Properties predicted by machine learning (not calculations)

At the ML-r2SCAN level, a film of largely disordered Lu3Pd on a-HfO2 (remark: a learned potential made the glass; this method failed a lab check) shows an effective work function of the metal on the dielectric of 3.3 eV.
At the ML-r2SCAN level, MgBeGe2As4 in I-4 shows a bulk modulus of 67 GPa.